Neural-network predictions for materials that may not exist:

amorphous Ti78Zr16Si6 oxide
functional: ML-r2SCAN+rVV10
remark: a learned potential made the glass
mass per unit volume: 4.1 g/cm3

amorphous Ti72Mg24Ba4 oxide
functional: ML-r2SCAN+rVV10
remark: a learned potential made the glass
mass per unit volume: 3.9 g/cm3

amorphous Ag77Zn15Si8 oxide
functional: ML-r2SCAN+rVV10
remark: a learned potential made the glass
mass per unit volume: 7.0 g/cm3

non-crystalline Sb₂S₃
functional: ML-r2SCAN+rVV10
remark: a learned potential made the glass
mass per unit volume: 4.0 g/cm3

amorphous Nb67Co14B14C5
functional: ML-DFT (r2SCAN)
remark: a learned potential made the glass
mass per unit volume: 8.0 g/cm3

non-crystalline La₂₀.₅Al₁₃Sc₃.₂Zr₂.₈O₆₀.₆
functional: ML-r2SCAN+rVV10
remark: a learned potential made the glass
mass per unit volume: 5.2 g/cm3

non-crystalline Si₂₈.₃Y₁₂.₄Ca₂.₁O₁₆.₆N₄₀.₆
functional: ML-r2SCAN+rVV10
remark: a learned potential made the glass
mass per unit volume: 3.7 g/cm3

amorphous Ga65Si25Ti10 oxide
functional: ML-r2SCAN+rVV10
remark: a learned potential made the glass
mass per unit volume: 4.1 g/cm3

non-crystalline Zn₁₉.₁Ge₁₁.₆La₁₀.₈O₅₈.₅
functional: ML-r2SCAN+rVV10
remark: a learned potential made the glass
mass per unit volume: 5.5 g/cm3

non-crystalline Hf₁₉.₃Zr₈.₇Ti₅.₃O₆₆.₇
functional: ML-r2SCAN+rVV10
remark: a learned potential made the glass
mass per unit volume: 7.6 g/cm3

non-crystalline Al₃₃.₆La₆.₄O₆₀
functional: ML-r2SCAN+rVV10
remark: a learned potential made the glass
mass per unit volume: 3.8 g/cm3

non-crystalline W₂₂.₆₉Y₃.₁₇B₀.₅₃O₇₃.₆₁
functional: ML-r2SCAN+rVV10
remark: a learned potential made the glass
mass per unit volume: 5.4 g/cm3

non-crystalline Hf₁₄.₇La₇.₇P₆.₇Zr₄.₄O₆₆.₅
functional: ML-r2SCAN+rVV10
remark: a learned potential made the glass
mass per unit volume: 6.7 g/cm3

amorphous Si82Al12Zr6 oxynitride with 50% N
functional: ML-r2SCAN+rVV10
remark: a learned potential made the glass
mass per unit volume: 3.0 g/cm3

non-crystalline InSbTeSe (atomic ratio In:Sb:Te:Se = 28:22:34:16)
functional: ML-r2SCAN+rVV10
remark: a learned potential made the glass
mass per unit volume: 5.8 g/cm3

non-crystalline SnInSe (atomic ratio Sn:In:Se = 14:5:81)
functional: ML-r2SCAN+rVV10
remark: a learned potential made the glass
mass per unit volume: 4.7 g/cm3